Approximate values from a learned model (not calculations).

When the interface of SiGe (Ge fraction 0.0625) with GeSn (Sn fraction 0.0625), pseudomorphic on Ge(001) is calculated with ML-HSE06 + spin-orbit coupling, the estimated band gap E_g of Ge0.9375Sn0.0625 is 0.526 eV.

When the interface of Al0.3125Ga0.6875As0.625Sb0.375 with Al0.375Ga0.625As0.8125P0.1875, pseudomorphic on InP(001) is calculated with ML-HSE06 + spin-orbit coupling, the estimated band gap E_g of Al0.375Ga0.625As0.8125P0.1875 is 1.29 eV.

When the interface of InAlAs (In fraction 0.4375) with Al0.1875Ga0.8125As0.75Sb0.25, pseudomorphic on GaAs(110) is calculated with ML-HSE06 + spin-orbit coupling, the estimated band gap E_g of Al0.1875Ga0.8125As0.75Sb0.25 is 1.19 eV.

We ran ML-HSE06 + spin-orbit coupling on CdTe/AlAs0.375Sb0.625 on Hg0.625Zn0.375Te(110) and found that its estimated band gap E_g of AlAs0.375Sb0.625 is 0.79 eV.